Estimates for ideal, clean interfaces

P63/mmc Ru2B3(10-10) on Pnnm CuSe2(010) was studied in ML-predicted r²SCAN+rVV10, where its work of separation per unit area equals 1.84 J m⁻².
Within ML-predicted r²SCAN+rVV10, Cmcm YGe3(010) on P21/m HfSe3(001) (remark: this method failed a lab check: work of separation) is found to have a work of separation per unit area of 2.15 J m⁻².